Estimates only: a machine-learned model predicted what each named method would give, and no value below is a calculation or measurement. Some random noise has been added.

The table lists the ML-estimated DFT (r2SCAN) segregation energy (minimum dopant energy over interface sites minus its energy within the semiconductor) for an interstitial O atom at the plane of contact between ZrGe (FeB type) and Ge(001) (remark: an idealized interface) as -2.22 eV.
For one Co atom in an interstitial position located at the Si(111)/Ta₃Sn (relaxed from COD 4123983) boundary (remark: an idealized interface), the ML-estimated DFT (r2SCAN) dopant segregation energy is -2.54 eV.
The ML-estimated DFT (r2SCAN) value of the relaxed separation work (lower of the values for leaving the impurity on the film or on the substrate) for Rh(111) deposited over C at a dose of 2.9e14 cm^-2 on PtCoO₂(011̄2) (remark: not checked against measurements) is about 2.10 J/m2.
The ML-estimated DFT (r2SCAN) result for the segregation energy (final minus initial energy as the dopant leaves the semiconductor interior for the best interface site) of the Mg_Si substitutional defect at the interface between Ta₂Co (relaxed from COD 1524529) and Si(001) (remark: an idealized interface) is about -2.47 eV.
With the ML-estimated r²SCAN+rVV10 functional, the film-substrate work of separation (including relaxation, with the impurity remaining on the surface where it is more stable) for Bi(0001) bonded to Mo-ended MoB₂(0001) with F at a coverage of 1.29 ML in between (remark: this method has passed no lab check, and failed one on pairs that react) works out to about 0.6 J/m2.
The ML-estimated r²SCAN+rVV10 number for the relaxed separation work of the Pd(001)/baddeleyite-structured ZrO₂(1̄11) stack with an amount of C equivalent to 3/4 ML between the layers (remark: this method failed a lab check: a work of adhesion's change between two substrates) is 1.0 J/m2.
For a system consisting of a nearest-neighbor Ti_Be–Fe_Be pair in wurtzite BeO (P6₃mc), the ML-estimated hybrid DFT (HSE06) binding energy (positive if they attract) (between neutral defects) is about 1.2 eV.
Result for Ir(001) on β-gallia-structured Al₂O₃(100) with 12.3 H atoms per square nanometre trapped beneath the film (remark: this method failed a lab check: a work of adhesion's change between two substrates), ML-estimated r²SCAN+rVV10 level, film-substrate work of separation (including relaxation, with the impurity remaining on the surface where it is more stable): about 0.7 J/m2.
